{"formula": "YPdP4Al", "sg": "P4/mmm", "xc": "ML-DFT (r2SCAN)", "estimated band-gap energy [eV]": 0.00}
{"formula": "Mg-terminated MgB2(0001)/Ca(001) interface", "xc": "ML-r²SCAN+rVV10", "remark": "this method failed a lab check", "work of separation (WoS) [J m⁻²]": 1.37}
{"formula": "Rh(100) (Fm-3m)/CuI(10-10) (P63mc)", "xc": "ML-r²SCAN+rVV10 with HSE06 band edges", "remark": "this method failed a lab check", "electron injection barrier [eV]": 1.82}
{"formula": "CaCu2Ge2 (104) surface", "sg": "I4/mmm", "xc": "ML-r²SCAN+rVV10", "E_surf [J m⁻²]": 1.22}
{"formula": "V5B6 (131) surface", "sg": "Cmmm", "xc": "ML-DFT (r2SCAN)", "work function Φ [eV]": 4.66}
{"formula": "a-Si0.9Sc0.1O1.95–1L WSe2 interface", "xc": "ML-r²SCAN with hybrid band edges", "remark": "a learned potential made the glass; this method failed a lab check", "conduction band offset (insulator relative to the semiconductor) [eV]": 2.28}
{"formula": "K3LaAc2S6", "sg": "C2/m", "xc": "ML-r²SCAN+rVV10", "hole mass [m_0]": 2.17}
{"formula": "Na2La(CN)4·3H2O", "sg": "P-1", "xc": "ML-r²SCAN+rVV10", "hole mass [m_0]": 8.1}
{"formula": "glassy Ca38Si28As11Se23", "xc": "ML-r²SCAN+rVV10", "remark": "a learned potential made the glass", "mass density (ρ) [g/cm³]": 3.23}
{"formula": "GdNi2O4", "sg": "Fd-3m", "xc": "ML-r²SCAN+U", "plasma frequency [eV]": 1.63}
{"formula": "MgIn2Te2Se2", "sg": "C2", "xc": "ML-r²SCAN+rVV10", "remark": "without LO-TO splitting", "highest Γ-point phonon frequency [cm⁻¹]": 270}
{"formula": "glassy 75.1ZnO·19WO3·5.8Ga2O3", "xc": "ML-DFT (r2SCAN)", "remark": "a learned potential made the glass", "DC dielectric constant": 13.3}